Surrogate-model predictions for materials that may not exist

amorphous Si25As16S59
functional: ML-r²SCAN+D3
remark: a learned potential made the glass
E_form: -0.45 eV per atom